Learned estimates of DFT results for known or invented materials (not first-principles results).

ML-r2SCAN meta-GGA run on Ta7Mo (R-3m, rhombohedral) finished: predicted electronic band gap = 0.00 eV
ML-r²SCAN+rVV10 run on BaIr4Sn6 (I-42m, tetragonal) finished: predicted electronic band gap = 0.00 eV
ML-r2SCAN meta-GGA run on Ba3Si4Ge2Bi3 (P4, tetragonal) finished: predicted electronic band gap = 0.05 eV
ML-r2SCAN meta-GGA run on Cs4KCd3F12 (Im-3m) finished: predicted electronic band gap = 0.00 eV
ML-r2SCAN meta-GGA run on MgTa4Ag2 (I4/mmm, tetragonal) finished: predicted electronic band gap = 0.00 eV
ML-r2SCAN meta-GGA run on Cs3Pd2Cu (P21/m, monoclinic) finished: predicted electronic band gap = 0.00 eV
ML-r²SCAN+rVV10 run on Rb2NaInI4 (P2/m, monoclinic) finished: predicted electronic band gap = 2.96 eV
ML-r2SCAN meta-GGA run on Y5MgPd6 (Immm, orthorhombic) finished: predicted electronic band gap = 0.00 eV
ML-r2SCAN meta-GGA run on Mg6Zn5GaFe3Ir (C2, monoclinic) finished: predicted electronic band gap = 0.00 eV
ML-r²SCAN+rVV10 run on CaCdSiSe4 (Pm, monoclinic) finished: predicted electronic band gap = 2.16 eV
ML-r2SCAN meta-GGA run on Y4Ga8IrRh3 (Cmcm) finished: predicted electronic band gap = 0.00 eV
ML-r²SCAN+rVV10 run on Ba9AsC6 (P-1, triclinic) finished: predicted electronic band gap = 0.00 eV
ML-r²SCAN+rVV10 run on Ag2I3 (R-3c, rhombohedral) finished: predicted electronic band gap = 0.00 eV
ML-r2SCAN meta-GGA run on Y8Sb5Te (I-4, tetragonal) finished: predicted electronic band gap = 0.00 eV
ML-r2SCAN meta-GGA run on Mg2YSi (P21/m) finished: predicted electronic band gap = 0.00 eV
ML-r2SCAN meta-GGA run on B4AsN3 (I-42m) finished: predicted electronic band gap = 2.22 eV